Predictions of a model fitted to DFT (not calculations)

- Mg$_{30}$NiSrO$_{32}$ (space group P4/mmm, no. 123): ML-r2SCAN+U ΔH$_f$ -2.97 eV/atom
- β-Al$_{0.25}$In$_{0.25}$Ga$_{1.5}$O$_3$/β-Al$_{0.5}$In$_{0.5}$GaO$_3$ heterojunction, (010) orientation, at the in-plane lattice constant of β-Al$_{1.25}$In$_{0.25}$Ga$_{0.5}$O$_3$: an ML model of a dielectric-dependent hybrid with spin–orbit coupling (remark: this method failed a lab check) VBO (β-Al$_{0.25}$In$_{0.25}$Ga$_{1.5}$O$_3$ relative to β-Al$_{0.5}$In$_{0.5}$GaO$_3$) -0.21 eV
- WMo (space group Fd$\bar{3}$m, no. 227), V$_{\mathrm{W}}^{0}$, W-rich: ML-DFT-r2SCAN ΔE$_f$ 3.25 eV
- Ca$_3$Zn$_3$C$_2$O$_{10}$ (10$\bar{1}$1) (space group R3, no. 146), from the bulk band edges: ML-DFT-r2SCAN valence band maximum below the vacuum level 5.73 eV
- YScMg$_6$ (space group P$\bar{4}$3m, no. 215): ML-DFT-r2SCAN estimated energy gap 0.00 eV
- InSb (110) (space group F$\bar{4}$3m, no. 216): ML-DFT-r2SCAN valence band maximum below the vacuum level 4.72 eV
- AgGeBr$_2$Cl (space group P312, no. 149): ML-r2SCAN+rVV10 conduction-band effective mass 0.50 m_0
- Y$_4$VSe$_3$ (010) (space group Cmmm, no. 65): an ML model of the study of adsorption in HSE06+D4 (starting from r2SCAN+rVV10's structures) adsorption energy ΔE_O calculated with HSE06+D4 -2.56 eV
- orthorhombic GdAlO$_3$ (001)/half-Heusler LiAlSi (110) junction, fit 2: ML-r2SCAN+rVV10 (remark: this method failed a lab check) ideal work of separation 1.71 J/m^2
- PbHf$_{0.5}$Ge$_{0.5}$O$_3$/SrTiO$_3$ heterojunction, (001) orientation, at the in-plane lattice constant of BiScO$_3$: an ML model of a dielectric-dependent hybrid with spin–orbit coupling (remark: this method failed a lab check) CBO (SrTiO$_3$ relative to PbHf$_{0.5}$Ge$_{0.5}$O$_3$) -0.42 eV
- C$_{16}$H$_{15}$Cl$_2$NO$_2$S (space group P$\bar{1}$, no. 2): ML-r2SCAN+rVV10 ΔH$_f$ -0.14 eV/atom
- K2Cu2UTe4 (space group C2/m): ML-DFT-HSE06 estimated energy gap 1.03 eV
- Ge18H18N4 (space group P21/c): ML-r2SCAN+rVV10 m$_h$* 0.99 m_0
- Ti$_2$GeTe$_2$ (space group P$\bar{3}$c1, no. 165): ML-DFT-r2SCAN ΔH$_f$ -0.71 eV/atom
- ZrFe$_2$Cu$_2$Pt$_{11}$ (space group I$\bar{4}$m2, no. 119): ML-DFT-r2SCAN ω$_p$ 3.49 eV
- ScZn on Si(001), with segregated Ir: ML-r2SCAN with HSE06 band edges (remark: this method failed a lab check) Φ$_{Bn}$ 0.20 eV
- YZr<sub>3</sub>Ni<sub>5</sub>Sb<sub>5</sub> (space group P1), Mn-on-Y substitution: ML-r2SCAN with HSE06 band edges (remark: further charges may be stable) E(0/−) - E$_{VBM}$ 0.24 eV
- AuBi on a-ZrO$_2$: ML-DFT-r2SCAN (remark: a learned potential made the glass; this method failed a lab check) EWF 4.32 eV
- Bi (space group I4$_1$/amd, no. 141), dilute solid solution of tantalum: ML-DFT-r2SCAN E$_{sol}$ relative to the pure solute element 2.47 eV
- LuBO$_3$ (space group R$\bar{3}$c, no. 167): ML-DFT-r2SCAN clamped-ion permittivity ε$_∞$ computed with the r2SCAN functional 3.27
- TaC7 (space group P4/mmm), (110) surface: ML-DFT-r2SCAN surface formation energy 1.03 J/m^2
- crystalline HfV on a-HfO$_2$: ML-DFT-r2SCAN (remark: a learned potential made the glass) unrelaxed W$_{ad}$ 4.03 J/m^2
- Th$_3$Sb$_3$P (space group R3c, no. 161): ML-DFT-HSE06 estimated energy gap 0.22 eV
- TaB$_2$ deposited on AlN (0001): ML-r2SCAN with HSE06 band edges (remark: this method failed a lab check) Φ$_{Bn}$ 2.74 eV